formula & symmetry & case & method & result \\
\hline
Y3As2S & Immm & (112) surface & ML-RPBE & E$_{ads}$(H) from RPBE 0.43 eV \\
OsSn & P63/mmc & (10-10) surface & ML-RPBE & E$_{ads}$(O) from RPBE 0.46 eV \\
Tl2SnTe3 & C2/c & (20-1) surface & an ML model of the study of adsorption in HSE06 (starting from r2SCAN+rVV10's structures) & adsorption energy E$_{ads}$ of O at the HSE06 level 1.66 eV \\
Ru$_6$Ta$_5$As$_3$ (001) surface & Pmmm, orthorhombic & - & ML-RPBE & E$_{ads}$(N) from RPBE -0.36 eV \\
HfTl3 & Pm-3m & (111) surface & an ML model of the study of adsorption in HSE06+D4 (starting from r2SCAN's structures) & O* adsorption energy ΔE$_{ads}$ (hybrid DFT, HSE06+D4) -1.61 eV \\
In$_2$Tl$_2$PtPd$_2$IrBa$_2$ (011) surface & Pm, monoclinic & - & ML-RPBE & E$_{ads}$(N) from RPBE 0.65 eV \\
GeSe$_4$ (100) surface & P2$_1$/c, monoclinic & - & ML-r²SCAN & energy of nitrogen adsorption with the regularized-restored SCAN (r²SCAN) functional 2.17 eV \\
CuNi$_6$Hf$_2$ (20$\bar{1}$) surface & C2/m, monoclinic & - & ML-RPBE & E$_{ads}$(H) from RPBE -0.72 eV \\
Al$_8$HfC$_7$ (01$\bar{1}$5) surface & R$\bar{3}$m, rhombohedral & - & ML-RPBE & E$_{ads}$(H) from RPBE -0.92 eV \\
FeAu2Al2 & I4/mmm & (001) surface & an ML model of the study of adsorption in HSE06 (starting from r2SCAN's structures) & E$_{ads}$ of CO (HSE06) -0.40 eV \\
Ta$_4$MgY$_4$Si$_6$ (21$\bar{1}$) surface & P2/m, monoclinic & - & ML-RPBE & E$_{ads}$(O) from RPBE -2.63 eV \\
Bi$_4$CuCrY$_7$ (112) surface & Cmcm, orthorhombic & - & ML-RPBE & DFT-RPBE CH$_3$ adsorption energy 0.07 eV \\
Hf$_6$Ge (11$\bar{2}$0) surface & P6$_3$/m, hexagonal & - & an ML model of the study of adsorption in HSE06+D4 (starting from r2SCAN's structures) & HSE06-D4 adsorption energy of OH -2.68 eV \\
PbCu$_2$La$_2$ (201) surface & P4/mbm, tetragonal & - & ML-r²SCAN & energy of oxygen adsorption with the regularized-restored SCAN (r²SCAN) functional -2.46 eV \\
BGaAl$_2$O$_6$ (001) surface & P2$_1$/m, monoclinic & - & ML-r²SCAN & energy of hydrogen adsorption with the regularized-restored SCAN (r²SCAN) functional 1.08 eV \\
Rh$_9$AgCu$_4$Zn$_3$Y$_6$ (11$\bar{2}$0) surface & R$\bar{3}$m, rhombohedral & - & an ML model of the study of adsorption in HSE06 (starting from r2SCAN's structures) & adsorption energy E$_{ads}$ of H at the HSE06 level -0.91 eV \\
AlRu$_2$B$_2$ (111) surface & Cmmm, orthorhombic & - & ML-RPBE & DFT-RPBE CO adsorption energy -1.26 eV \\
AlPd$_{14}$Si (101) surface & P4/mmm, tetragonal & - & ML-r²SCAN & DFT-r2SCAN OH adsorption energy -0.37 eV \\
SrIn2GeN4 & Pmn21 & (110) surface & ML-RPBE & E$_{ads}$(O) from RPBE 1.37 eV \\
InPtBa (11$\bar{2}$0) surface & P$\bar{6}$2m, hexagonal & - & ML-RPBE & E$_{ads}$(C) from RPBE 3.50 eV \\
copper pyrophosphate (Cu$_2$P$_2$O$_7$) & Fdd2, orthorhombic & (110) surface plane & ML-RPBE & DFT-RPBE OH adsorption energy 1.57 eV \\
Zr$_3$CoSe$_6$ (11$\bar{2}$6) surface & R$\bar{3}$, rhombohedral & - & ML-RPBE & E$_{ads}$(H) from RPBE 0.23 eV \\
Cd$_2$MgTe$_3$ (010) surface & Cc, monoclinic & - & an ML model of the study of adsorption in HSE06 (starting from r2SCAN's structures) & adsorption energy E$_{ads}$ of O at the HSE06 level 1.46 eV \\
Al$_2$ZnSrS$_5$ (10$\bar{1}$) surface & C2/m, monoclinic & - & ML-RPBE & E$_{ads}$(O) from RPBE 1.30 eV \\
Mg6IrGe & R-3m & (10-14) surface & ML-RPBE & DFT-RPBE OH adsorption energy -1.53 eV \\
Pd$_2$MnNb (101) surface & P4/mmm, tetragonal & - & an ML model of the study of adsorption in HSE06 (starting from r2SCAN's structures) & E$_{ads}$ of CO (HSE06) -1.82 eV \\
Hg$_5$Zr$_3$Na (010) surface & Cmcm, orthorhombic & - & an ML model of the study of adsorption in HSE06 (starting from r2SCAN's structures) & E$_{ads}$ of CH$_3$ (HSE06) 0.78 eV \\
Cu$_3$Be$_2$Ge$_2$HS$_8$ (10$\bar{1}$0) surface & R3, rhombohedral & - & an ML model of the study of adsorption in HSE06+D4 (starting from r2SCAN+rVV10's structures) & S* adsorption energy ΔE$_{ads}$ (hybrid DFT, HSE06+D4) 0.10 eV \\
NdAg2Ge2 & I4/mmm & (116) surface & ML-RPBE & DFT-RPBE OOH adsorption energy 2.50 eV \\
Mo$_2$Ag$_3$Ge$_3$ (001) surface & Amm2, orthorhombic & - & an ML model of the study of adsorption in HSE06+D4 (starting from r2SCAN+rVV10's structures) & HSE06-D4 adsorption energy of CO -0.74 eV \\
NiNb$_3$ (111) surface & Pm$\bar{3}$n, cubic & - & ML-RPBE & E$_{ads}$(C) from RPBE 0.70 eV \\
KPr3Te4 & Pm-3m & (100) surface & ML-BEEF-vdW, on RPBE's structures & ΔE$_{ads}$ of H* (DFT, BEEF-vdW) 0.23 eV \\